| Compound | Method | Remark | Work of separation [J/m²] |
|---|---|---|---|
| bilayer of NaInI<sub>4</sub>O<sub>12</sub> | ML-r²SCAN+rVV10 | this method failed a lab check | 0.76 |
| bilayer of NiPS<sub>3</sub> | ML-r²SCAN+rVV10 | this method failed a lab check | 0.28 |
| bilayer CaB2N2H10 | ML-r²SCAN+rVV10 | this method failed a lab check | 0.28 |
| bilayer La2PBr2 | ML-r²SCAN+rVV10 | this method failed a lab check | 0.20 |
| bilayer of AlTe | ML-r²SCAN+rVV10 | this method failed a lab check | 0.21 |
| bilayer of RhNiTe<sub>4</sub> | ML-r²SCAN+rVV10 | this method failed a lab check | 0.74 |
| bilayer of V<sub>2</sub>PdSe<sub>6</sub> | ML-r²SCAN+rVV10 | this method failed a lab check | 0.38 |
| bilayer of Ni<sub>2</sub>PSe<sub>2</sub> | ML-r²SCAN+rVV10 | this method failed a lab check | 0.37 |
| bilayer of InOBr | ML-r²SCAN+rVV10 | this method failed a lab check | 0.21 |
| bilayer NbIrTe4 | ML-r²SCAN+rVV10 | this method failed a lab check | 0.36 |
| bilayer of Nb<sub>3</sub>SiTe<sub>6</sub> | ML-r²SCAN+rVV10 | this method failed a lab check | 0.36 |
| bilayer TaZr2S3 | ML-r²SCAN+rVV10 | this method failed a lab check | 0.48 |
| bilayer TaReTe4 | ML-r²SCAN+rVV10 | this method failed a lab check | 0.35 |
| bilayer VO2Br2 | ML-r²SCAN+rVV10 | this method failed a lab check | 0.24 |
| bilayer of NaCl(H<sub>2</sub>O)<sub>2</sub> | ML-r²SCAN+rVV10 | this method failed a lab check | 0.44 |
| bilayer of ThSe<sub>2</sub>Br<sub>2</sub> | ML-r²SCAN+rVV10 | this method failed a lab check | 0.22 |
| bilayer of TaSiTe<sub>3</sub> | ML-r²SCAN+rVV10 | this method failed a lab check | 0.32 |
| bilayer Y2Se3 | ML-r²SCAN+rVV10 | this method failed a lab check | 0.27 |
| bilayer of VSe | ML-r²SCAN+rVV10 | this method failed a lab check | 0.38 |
| bilayer of NbFeTe<sub>2</sub> | ML-r²SCAN+rVV10 | this method failed a lab check | 0.36 |
| bilayer of GeSe<sub>2</sub> | ML-r²SCAN+rVV10 | this method failed a lab check | 0.26 |
| bilayer of Nb<sub>2</sub>CuS<sub>4</sub> | ML-r²SCAN+rVV10 | this method failed a lab check | 0.40 |
| bilayer of Mg<sub>3</sub>Ge<sub>4</sub>O<sub>10</sub>(OH)<sub>2</sub> | ML-r²SCAN+rVV10 | this method failed a lab check | 0.32 |
| bilayer of FeBr<sub>2</sub> | ML-r²SCAN+rVV10 | this method failed a lab check | 0.21 |
| bilayer WSSe | ML-r²SCAN+rVV10 | this method failed a lab check | 0.35 |
| bilayer of Ca<sub>3</sub>Fe<sub>2</sub>O<sub>5</sub>Br<sub>2</sub> | ML-r²SCAN+rVV10 | this method failed a lab check | 0.30 |
| bilayer of ZrTe<sub>2</sub> | ML-r²SCAN+rVV10 | this method failed a lab check | 0.32 |
| bilayer LuOBr | ML-r²SCAN+rVV10 | this method failed a lab check | 0.27 |
| bilayer of Mg(OH)<sub>2</sub> | ML-r²SCAN+rVV10 | this method failed a lab check | 0.55 |
| bilayer of Ca(OH)<sub>2</sub> | ML-r²SCAN+rVV10 | this method failed a lab check | 0.46 |
| bilayer of Ta<sub>3</sub>Cl<sub>8</sub> | ML-r²SCAN+rVV10 | this method failed a lab check | 0.23 |